γ-Mg17Al12 by ML-r2SCAN meta-GGA -> shear modulus of elasticity 25.7 GPa
Y2MgAlIO9 in R3m by ML-r2SCAN+rVV10 -> shear modulus of elasticity 79 GPa
Hf4Re4Te2OsC4 in P63/mmc by ML-r2SCAN meta-GGA -> shear modulus of elasticity 113 GPa
IrN2O7 in P1 by ML-r2SCAN+rVV10 -> shear modulus of elasticity 12.9 GPa
Ba4Mn4VO3(CaO4)(Ca2O7)3 in P1 by ML-r2SCAN+U -> shear modulus of elasticity 25.3 GPa
BaLaAu2As2 in P-3m1 by ML-r2SCAN+rVV10 -> shear modulus of elasticity 38.3 GPa
Ta6Zn2Re2N7 in Fm-3m by ML-r2SCAN meta-GGA -> shear modulus of elasticity 146 GPa
Al2WO6 in P42/mnm by ML-r2SCAN+rVV10 -> shear modulus of elasticity 141 GPa
CaBC5 in Amm2 by ML-r2SCAN meta-GGA -> shear modulus of elasticity 90 GPa
RhMgCuSi in F-43m by ML-r2SCAN meta-GGA -> shear modulus of elasticity 36.9 GPa
KNaSi2O5 in P21/c by ML-r2SCAN+rVV10 -> shear modulus of elasticity 30.2 GPa
SrPt2ZnSi2 in P-3m1 by ML-r2SCAN meta-GGA -> shear modulus of elasticity 39.6 GPa
BaNi2SnSb in P4/nmm by ML-r2SCAN meta-GGA -> shear modulus of elasticity 34.7 GPa
YMn2Al2C in P4/mmm by ML-DFT (PBEsol) -> shear modulus of elasticity 105 GPa
Pb2OsO6 in P21/c by ML-r2SCAN meta-GGA -> shear modulus of elasticity 24.9 GPa
KBi3O4I2 in Amm2 by ML-r2SCAN+rVV10 -> shear modulus of elasticity 23.0 GPa